Approximate values from a learned model for real and hypothetical materials (not simulated directly)

| crystal | symmetry | system | method | remark | result |
|---|---|---|---|---|---|
| Mn/a-Al$_2$O$_3$ interface | - | - | ML-r2SCAN | a learned potential made the glass | unrelaxed work of separation 2.24 J/m² |
| Ba$_2$TeO$_5$ | C2, monoclinic | temperature: 300 | ML-r2SCAN | - | mean lattice thermal conductivity with one isotope of each element at 300 K by the Boltzmann equation in r2SCAN 1.30 W/(m K) |
| a-HfO2–Al2O3–Ta2O5 (65.8 mol% HfO2, 30.2 mol% Al2O3, 4 mol% Ta2O5) | - | - | ML-r2SCAN+rVV10 | a learned potential made the glass | Young's modulus 152 GPa |
| amorphous Fe78B14Cr8 | - | - | ML-r2SCAN | a learned potential made the glass | formation energy 0.12 eV/atom |
| monoclinic TbO(OH) | - | (100) surface plane | ML-r2SCAN | - | surface energy 0.64 J/m2 |
| pyrochlore Gd$_2$Sn$_2$O$_7$ | - | Gd vacancy migration, ion charge: 3, path: the easiest | ML-HSE06 on a learned potential's paths | - | migration barrier 2.89 eV |
| cubic NiAl (110)/rhombohedral NaInS$_2$ (10$\bar{1}$4) | - | - | ML-r2SCAN+rVV10 | this method failed a lab check | work of separation 0.92 J/m² |
| ordered Sr$_{0.5}$Ca$_{0.5}$NiBiH (012) | Pmma, orthorhombic | - | ML-r2SCAN | - | surface energy 0.63 J/m2 |
| CaLaSn2Pt3Rh | P4/n | - | ML-r2SCAN | - | plasma frequency 3.30 eV |
| P4132 Ta3Al2C(110) on Fm-3m CaS(100) | - | - | ML-r2SCAN+rVV10 | this method failed a lab check | work of separation 1.15 J/m² |
| Zr3Cu4Si2 on 6H-SiC(000-1) | - | - | ML-r2SCAN | - | interface energy 1.01 J/m² |
| Cs2LiVO4 | C2/m | at 300 K | ML-r2SCAN | - | isotopically pure lattice thermal conductivity 0.86 W/(m K) |